Machine-learning estimates, not calculations

When interstitial Sb diffusion in ZnS (space group F-43m) (zinc-blende, charge +1) is calculated with ML-r2SCAN, the migration barrier is 0.72 eV.
When a single Ti atom replacing Hf as a nearest neighbour of one Ni atom in an interstitial position in HfSiO4 (space group I41/amd) is calculated with ML-estimated HSE06, the pair binding energy at total charge 0 is 0.97 eV.
We ran estimated r2SCAN on diffusing Au interstitials in charge state +1 in LaAlO3 (space group R-3c) (rhombohedral) and found that its kinetic barrier to long-range diffusion is 1.21 eV.
We ran ML-HSE06 on the 1NN complex of one Ta atom in place of a host Sn atom with the Be_Sn substitutional defect in α-SnO (remark: shallow levels aren't counted) and found that its transition level above valence band (0/-1) is 0.33 eV.